Estimates, from a fitted model

For each compound: ML-estimated thermal conductivity [W/(m K)]; ML-estimated isotropic shear modulus [GPa]; ML-estimated volume per atom [Å^3]; ML-estimated Debye temperature [K]
KNdGeS4 (space group P21, monoclinic): 1.2, 14.7, 26, 220
RbY(MoO4)2: 2.6, 22.2, 15.8, 290
Bi4SnS7 (space group C2/m): 0.80, 22.1, 25, 200
CaF3K: 4.4, 28.1, 16.8, 420
Rb3Bi2Cl4.5Br4.5: 0.29, 7.6, 34, 140
Yb1.9Sc0.1Si2O7: 4.5, 67, 12.5, 490
Cu2PtO3: 6.5, 39.3, 11.2, 290
Li2MoSeO6: 1.6, 21.6, 12.7, 340
BeAl1.99Cr0.01O4: 31, 162, 8.1, 1100
Ca0.87Mg0.13CO3: 2.5, 35.5, 11.6, 500
MgPtSO6: 6.6, 50.0, 11.7, 420
Ti3Bi2P3Se14: 0.9, 15.4, 25, 190
KAu0.95Cr0.05Se: 0.77, 8.1, 29, 130
Na2YLuF8: 3.4, 33.6, 12.7, 370
Al0.83In0.17As: 13, 39.0, 23, 350
La3Ga5O12 (space group Ia-3d, cubic): 6.1, 71, 12.9, 490
InGa2Sb: 17, 19.8, 25, 180
Ga0.92B0.08N: 23, 121, 11.1, 650
TaO0.68Te1.32 (space group P63/mmc, hexagonal): 3.5, 26.7, 22, 170
Rb2ZnTe2: 0.9, 8.2, 39, 140
AlOBr: 5.6, 27.1, 18.4, 320
Tb3In3Cu3Te6Se4: 0.8, 19.6, 27, 180
Sr(HO)2: 8, 19.6, 12.0, 340
GeC: 536, 164, 11.9, 740
TmScSb: 11, 43.7, 25, 270